compound; theory; remark; work of separation [J/m²]
Li (110) [Im-3m] on a RbH (100) [Fm-3m] substrate; ML-r2SCAN+rVV10; this method failed a lab check; 0.33
P4/mmm MnPt(110) on I4/mmm TiH2(101), fit 2; ML-r2SCAN+rVV10; this method failed a lab check; 2.77
P-6m2 GaSe(0001) on P63/mmc InSe(0001); ML-r2SCAN+rVV10; this method failed a lab check; 0.21
CaMg2Bi2 (0001) [P-3m1] on a GdSb (100) [Fm-3m] substrate; ML-r2SCAN+rVV10; this method failed a lab check; 0.89
Re (0001) [P6_3/mmc] on a WSe2 (0001) [P6_3/mmc] substrate; ML-r2SCAN+rVV10; this method failed a lab check; 1.17
LaSe (100) [Fm-3m] on a TiC (100) [Fm-3m] substrate; ML-r2SCAN+rVV10; this method failed a lab check; 1.45
CaMgC2O6 (10-11) [R-3] on a GeO2 (10-10) [P3_121] substrate, lattice match 2; ML-r2SCAN+rVV10; this method failed a lab check; 1.36
Co2Si (001) [Pnma] on a HfO2 (110) [Pca2_1] substrate; ML-r2SCAN+rVV10; this method failed a lab check; 1.89
P6/mmm YSi2(10-10) on P42/mnm SnO2(110); ML-r2SCAN+rVV10; this method failed a lab check; 1.61
ZrC (100) [Fm-3m] on an InGa3N4 (010) [Cm] [wurtzite (11-20)] substrate; ML-r2SCAN+rVV10; this method failed a lab check; 1.65
ZnSe2 (100) [Pa-3] on a ZnSiP2 (100) [I-42d] substrate; ML-r2SCAN+rVV10; this method failed a lab check; 0.98
Th (100) [Fm-3m] on a BaZnO2 (01-12) [P3_121] substrate; ML-r2SCAN+rVV10; this method failed a lab check; 2.32
Au (111) [Fm-3m] on a SnO (001) [P4/nmm] substrate; ML-r2SCAN+rVV10; this method failed a lab check; 1.07
CaWO4 (001) [I4_1/a] on a HfZrO4 (10-2) [P2_1] [ferroelectric hafnia (210)] substrate; ML-r2SCAN+rVV10; this method failed a lab check; 1.43
Nb2AlC (0001) [P6_3/mmc] on a Ge (110) [Fd-3m] substrate; ML-r2SCAN+rVV10; this method failed a lab check; 3.57
Fm-3m BaF2(110) on R-3m Y2C(0001); ML-r2SCAN+rVV10; this method failed a lab check; 1.05